Rough figures, taken from calculations and perturbed at random

monoclinic zirconium oxide (space group P21/c), defect pair of aluminum on the zirconium site and gallium on the zirconium site by approximate HSE06 → transition level ε(0/2-) measured from the VBM 1.54 eV
monoclinic hafnium dioxide, defect pair of fluorine on the oxygen site and niobium on the hafnium site by approximate HSE06 → transition level ε(+/0) measured from the VBM 4.42 eV
hexagonal lanthanum(III) oxide, defect pair of fluorine on the oxygen site and nitrogen on the oxygen site by approximate HSE06 (remark: F_O–N_O(+2) has rearranged away from the named sites; the host may rearrange around F_O–N_O(+2); F_O–N_O(+1) is lower with its parts further apart) → transition level ε(2+/+) measured from the VBM 2.43 eV
4H-carborundum, defect pair of sulfur on the carbon site and interstitial carbon by approximate HSE06 (remark: S_C–C_i(0) has rearranged away from the named sites; S_C–C_i(-1) has rearranged away from the named sites) → transition level ε(0/-) measured from the VBM 3.15 eV
α-aluminium oxide, defect pair of carbon on the oxygen site and zirconium on the aluminum site by approximate HSE06 (remark: C_O–Zr_Al(-2) is lower with its parts further apart; C_O–Zr_Al(-2) has rearranged away from the named sites; the host may rearrange around C_O–Zr_Al(-2)) → transition level ε(-/2-) measured from the VBM 7.13 eV
beta-gallia, defect pair of hafnium on the gallium site and interstitial oxygen by approximate HSE06 → transition level ε(+/-) measured from the VBM 2.13 eV
wurtzite GaN (space group P63mc), Mn on Ga's site next to P on N's site by approximate HSE06 → transition level ε(0/-) measured from the VBM 2.35 eV
diamond cubic elemental silicon (space group Fd-3m), defect pair of a substitutional sulfur dopant and the nickel interstitial by approximate HSE06 → transition level ε(+/0) measured from the VBM 0.76 eV